Rough figures, taken from calculations and perturbed at random

formula & space group & system & theory & remark & result \\
\hline
wurtzite GaN & - & complex of boron at a gallium site and an extra, interstitial hydrogen atom & approximate HSE06 & - & binding energy (Fermi level at mid-gap) 1.87 eV \\
Sc2O3 & Ia-3 & Mg substituting Sc and migrating via a Sc vacancy, q = -4, bixbyite & approximate r2SCAN & The guest and the vacancy have formal charges of one sign, so they may repel, and be kept together only by the definition & migration barrier (in all three dimensions) 2.56 eV \\
SiC & - & interstitial Cl atom with charge +1, 4H & approximate r2SCAN & - & migration barrier (within the (0 0 1) plane) 2.03 eV \\
cubic diamond (C) & - & Al replacing a C atom paired with Si on the C site & approximate HSE06 & - & energy gain upon Al_C(0) + Si_C(0) → Al_C–Si_C(0) -1.42 eV \\
β-Ga2O3 & C2/m & Li_Ga-V_O complex & approximate HSE06 & - & transition level above valence band (+2/+1) -0.06 eV \\
α-Al2O3 & - & Mg in place of one Al atom next to a vacant Al site & approximate HSE06 & Mg_Al–v_Al can rearrange into a lower defect; v_Al can rearrange into a lower defect & binding energy of the pair in charge state -2 -0.1 eV \\
diamond cubic Si & - & first-neighbour pair formed by one C atom in place of a host Si atom and interstitial H & approximate HSE06 & - & transition level above valence band (0/-1) 0.97 eV \\
rhombohedral LaAlO3 & - & +1 state of interstitially diffusing Cu & approximate HSE06 & - & migration barrier (in all three dimensions) 1.21 eV \\
monoclinic ZrO2 & - & complex of Sr on the Zr sublattice and Y substituting for Zr at nearest-neighbour separation & approximate HSE06 & the host may rearrange around Sr_Zr–Y_Zr(0); the host may rearrange around Sr_Zr(0) & binding energy associated with Sr_Zr(0) + Y_Zr(0) → Sr_Zr–Y_Zr(0) 0.75 eV \\
AlN & P63mc & migration of interstitial sulfur, wurtzite, charge 0 & approximate HSE06 & - & energy barrier for diffusion (excluding formation) (in all three dimensions) 1.4 eV \\
zinc-blende SiGe & - & P on the Si site paired with P replacing a Si atom, an ordered alloy & approximate HSE06 & P_Si–P_Si(0) can rearrange into a lower defect; P_Si–P_Si can rearrange into a lower defect; at or just beyond a band edge in HSE06 & +1/0 level, VBM-referenced 1.45 eV \\
bixbyite In2O3 & - & Ca atom at an interstitial site in charge state +2 & approximate HSE06 & - & migration barrier (in all three dimensions) 1.26 eV \\
bixbyite Y2O3 & - & F in place of one O atom next to a vacancy on the O site & approximate HSE06 & - & +1/0 thermodynamic level below the CBM 0.99 eV \\
rutile SnO2 & P42/mnm & interstitial H next to the H_i defect & approximate HSE06 & - & pair binding energy for a Fermi level at mid-gap -0.28 eV \\
diamond-cubic Ge & Fd-3m & first-neighbour pair formed by the Ge vacancy and a vacancy left by a missing Ge atom & approximate HSE06 & v_Ge–v_Ge(0) may not be converged & charge-neutral pair binding energy 1.1 eV \\
In0.5Ga0.5As, with In and Ga in alternate (001) planes (the real alloy is mostly random) & - & Si on the In sublattice adjacent to Te on the As sublattice & approximate HSE06 & - & binding energy (positive if they attract) (Fermi level at mid-gap) -0.21 eV \\
zinc-blende GaAs & - & Be occupying one Ga site adjacent to substitutional Cu on the Ga site & approximate HSE06 & - & binding energy (positive if they attract) (Be_Ga(-1) + Cu_Ga(-2) → Be_Ga–Cu_Ga(-3)) -0.54 eV \\
HfZrO4 & Pc & nearest-neighbor pair of a Ta_Hf substitution and a C_O substitution, an ordered alloy & approximate HSE06 & - & transition level above valence band (+3/-1) 2.67 eV \\
monoclinic HfO2 & - & Ta replacing a Hf atom paired with an Y_Hf substitution & approximate HSE06 & - & fixed-charge binding energy for Ta_Hf(+1) + Y_Hf(-1) → Ta_Hf–Y_Hf(0) 0.24 eV \\
bulk 2H-MoS2 & - & vacant Mo site directly beside the S vacancy & approximate HSE06 & - & complex binding energy for total charge -2 2.55 eV \\
wurtzite ZnO & - & complex of Mg replacing a Zn atom and the Zn vacancy & approximate HSE06 & - & depth of the -1/-2 level below the CBM 1.56 eV \\
zinc-blende BAs & - & complex of substitutional arsenic on the boron sublattice and silicon in place of one boron atom & approximate HSE06 & - & pair binding energy (As_B(0) + Si_B(+1) + e⁻ → As_B–Si_B(0)) 0.57 eV \\
cubic BN & - & O on N's site next to a vacancy of N & approximate HSE06 & O_N–v_N can rearrange into a lower defect; at or just beyond a band edge in HSE06 & thermodynamic charge transition level (+3/+2) from the valence band -0.12 eV \\
bulk 2H-WS2 & - & nearest-neighbour pair of a vacant S site and O substituting for S & approximate HSE06 & - & complex binding energy with E_F at the valence band's top 0.07 eV \\
La2O3 & - & As atom at an interstitial site carrying total charge -1, hexagonal & approximate r2SCAN & The lowest form's or the saddle's largest moves, in the smaller cell and then in HSE06, add up to over 0.8 Å, so HSE06's value is less sure & migration barrier (within the (0 0 1) plane) 0.16 eV \\
LiTaO3 & - & interstitial H, q = +1, rhombohedral & approximate r2SCAN & - & diffusion barrier (along [1 -1 -1]) 0.75 eV \\
Ni & Fm-3m & Al migration by the vacancy mechanism, fcc, on Ni's site, paired with a vacancy of Ni & approximate r2SCAN & - & migration barrier (in all three dimensions) 1.12 eV \\
hafnon (HfSiO4) & - & interstitial H & approximate HSE06 & - & location of ε(+1/-1) above the valence band edge 5.09 eV \\
α-quartz SiO2 & P3221 & C on the O site next to Ge replacing a Si atom & approximate HSE06 & C_O–Ge_Si(+2) has rearranged away from the named sites; C_O–Ge_Si can rearrange into a lower defect & +2/0 level, VBM-referenced 2.47 eV \\
SnO & - & interstitial S atoms, q = 0, tetragonal & approximate HSE06 & - & diffusion barrier (within the (0 0 1) plane) 1.3 eV \\
antiferrodistortive SrTiO3 & - & substitutional Al on the Ti sublattice next to Mg replacing a Ti atom & approximate HSE06 & sensitive to the host's soft mode; the perfect host can distort, which the reference lacks & binding energy (Fermi level at mid-gap) -0.81 eV \\
Pt & - & F interstitial, fcc & approximate r2SCAN & - & energy barrier for diffusion (excluding formation) (in all three dimensions) 0.51 eV \\